Estimated by a model fitted to DFT

{"formula": "bixbyite In2O3", "sg": "Ia-3", "case": "interstitial C next to interstitial Fe", "xc": "ML-HSE06", "remark": "shallow levels aren't counted", "ε(+1/0) − E_V [eV]": 2.5}
{"formula": "beta-Ga2O3", "sg": "C2/m", "case": "Mo replacing a Ga atom paired with a Zr atom occupying a Ga site", "xc": "surrogate HSE06", "remark": "shallow levels aren't counted", "transition level for +2/+1 relative to the VBM [eV]": 2.76}
{"formula": "Hf0.5Zr0.5O2 in hafnia's polar orthorhombic form, with Hf and Zr in alternate (001) planes", "case": "As on Zr's site next to W on Hf's site", "xc": "surrogate HSE06", "remark": "shallow levels aren't counted", "+3/+2 thermodynamic level (from VBM) [eV]": 3.11}
{"formula": "α-quartz SiO2", "case": "Ge on the Si site next to interstitial Cr", "xc": "estimated HSE06", "remark": "shallow levels aren't counted", "position of the 0/-1 level above the VBM [eV]": 7.02}
{"formula": "α-Al2O3", "sg": "R-3c", "case": "Ga on Al's site next to Ta on Al's site", "xc": "ML-HSE06", "remark": "shallow levels aren't counted", "transition level above valence band (-1/-2) [eV]": 7.35}
{"formula": "cubic Y2O3", "case": "P_Y substitution paired with a Mn atom at an interstitial site", "xc": "surrogate HSE06", "remark": "shallow levels aren't counted", "+4/+3 level, VBM-referenced [eV]": 1.86}
{"formula": "4H-SiC", "sg": "P63mc", "case": "nearest-neighbor pair of an extra, interstitial K atom and a F_i interstitial", "xc": "surrogate HSE06", "remark": "shallow levels aren't counted", "location of ε(+2/0) above the valence band edge [eV]": 0.55}
{"formula": "zinc-blende GaSb", "sg": "F-43m", "case": "interstitial H beside Se substituting for Sb", "xc": "ML-estimated HSE06", "remark": "shallow levels aren't counted", "E(+2/0) − E_VBM [eV]": 0.06}
{"formula": "β-Si3N4", "case": "Fe on Si's site next to Mg on Si's site", "xc": "surrogate HSE06", "remark": "shallow levels aren't counted", "ε(-3/-4) − E_V [eV]": 4.93}
{"formula": "InGaZnO4", "sg": "P2/m", "case": "Zn replacing a Ga atom next to an extra, interstitial N atom, an ordered alloy", "xc": "ML-predicted HSE06", "remark": "shallow levels aren't counted", "position of the -1/-2 level above the VBM [eV]": 2.9}
{"formula": "m-HfO2", "case": "Nb_Hf-F_i complex", "xc": "estimated HSE06", "remark": "shallow levels aren't counted", "+1/0 level relative to the VBM [eV]": 0.9}
{"formula": "monoclinic ZrO2", "case": "Sr_Zr-O_i pair", "xc": "ML-predicted HSE06", "remark": "shallow levels aren't counted", "E(-2/-4) − E_VBM [eV]": 2.86}